compound	space group	method	formation energy per atom [eV atom⁻¹]
Sc₇Bi₈WF₂₈	C2/m, #12	ML-r2SCAN+U	-3.12